* CaIrSb₂ [C2/m, No. 12]: ML-r²SCAN cohesion energy 4.23 eV per atom
* Pd₃IrGa [Cmcm, No. 63]: ML-r²SCAN imaginary part of the dielectric constant due to interband transitions at 1.5 eV 35.1
* CaSiO₃ (monocalcium silicate) [P2₁/c, No. 14], (010) face: ML-r²SCAN mean in-plane tensile surface stress 0.21 N/m
* Ni₃AlN [I4/mmm, No. 139]: ML-r²SCAN Debye velocity 3.75 km s⁻¹